Compound	Method	Remark	Result
NaTaO3/NaSbO3 heterojunction on LaGaO3(001)	an ML model of a dielectric-dependent hybrid + SOC	this method failed a lab check	valence-band edge of NaTaO3 above that of NaSbO3 0.41 eV
LaScO3/Ca0.5Ba0.5HfO3 heterojunction on PbSnO3(001)	an ML model of a dielectric-dependent hybrid + SOC	this method failed a lab check	valence-band edge of LaScO3 above that of Ba0.5Ca0.5HfO3 0.52 eV
PbZr0.25Sn0.75O3/K0.5Ag0.5Ta0.5Sb0.5O3 on SrTiO3(001)	an ML model of a dielectric-dependent hybrid + SOC	this method failed a lab check	valence-band edge of PbZr0.25Sn0.75O3 above that of K0.5Ag0.5Ta0.5Sb0.5O3 0.75 eV
Ag0.5K0.5NbO3/KTaO3 heterojunction on LSAT(001)	an ML model of a dielectric-dependent hybrid + SOC	this method failed a lab check	valence-band edge of K0.5Ag0.5NbO3 above that of KTaO3 0.87 eV
SrHfO3/Pb0.5Ba0.5HfO3 heterojunction on SrTiO3(001)	an ML model of a dielectric-dependent hybrid + SOC	this method failed a lab check	valence-band edge of SrHfO3 above that of Ba0.5Pb0.5HfO3 -0.93 eV
LaLuO3/Ba0.5Pb0.5HfO3 on LaScO3(001)	an ML model of a dielectric-dependent hybrid + SOC	this method failed a lab check	valence-band edge of LaLuO3 above that of Ba0.5Pb0.5HfO3 0.04 eV
BaHf0.25Ti0.75O3/KNbO3 on BaSnO3(001)	an ML model of a dielectric-dependent hybrid + SOC	this method failed a lab check	valence-band edge of BaHf0.25Ti0.75O3 above that of KNbO3 -0.17 eV
β-AlGaO3/β-AlGa0.75In0.25O3 heterojunction on β-Sc0.5In1.5O3(−201)	an ML model of a dielectric-dependent hybrid + SOC	this method failed a lab check	valence-band edge of β-AlGaO3 above that of β-AlIn0.25Ga0.75O3 0.01 eV
Ag0.5K0.5TaO3/PbTiO3 heterojunction on PrScO3(001)	an ML model of a dielectric-dependent hybrid + SOC	this method failed a lab check	valence-band edge of K0.5Ag0.5TaO3 above that of PbTiO3 -0.89 eV
BaSnO3/Pb0.5Sr0.5HfO3 heterojunction on KNbO3(001)	an ML model of a dielectric-dependent hybrid + SOC	this method failed a lab check	valence-band edge of BaSnO3 above that of Sr0.5Pb0.5HfO3 -1.43 eV
β-AlGaO3/β-Ga0.5Al1.5O3 heterojunction on β-Ga2O3(001)	an ML model of a dielectric-dependent hybrid + SOC	this method failed a lab check	valence-band edge of β-AlGaO3 above that of β-Al1.5Ga0.5O3 0.17 eV
Ba0.5Sr0.5Zr0.25Sn0.75O3/PbZrO3 on SrTiO3(001)	an ML model of a dielectric-dependent hybrid + SOC	this method failed a lab check	valence-band edge of Ba0.5Sr0.5Zr0.25Sn0.75O3 above that of PbZrO3 -1.52 eV
β-Al0.75In0.5Ga0.75O3/β-AlGaO3 on β-Ga2O3(−201)	an ML model of a dielectric-dependent hybrid + SOC	this method failed a lab check	valence-band edge of β-Al0.75In0.5Ga0.75O3 above that of β-AlGaO3 0.49 eV
CaTiO3/PbGe0.5Ti0.5O3 heterojunction on KTaO3(001)	an ML model of a dielectric-dependent hybrid + SOC	this method failed a lab check	valence-band edge of CaTiO3 above that of PbTi0.5Ge0.5O3 -0.95 eV
PbSn0.25Zr0.75O3/SrZrO3 heterojunction on SrSnO3(001)	an ML model of a dielectric-dependent hybrid + SOC	this method failed a lab check	valence-band edge of PbZr0.75Sn0.25O3 above that of SrZrO3 1.22 eV
Ca0.5Ba0.5GeO3/SrTiO3 heterojunction on BiScO3(001)	an ML model of a dielectric-dependent hybrid + SOC	this method failed a lab check	valence-band edge of Ba0.5Ca0.5GeO3 above that of SrTiO3 -0.23 eV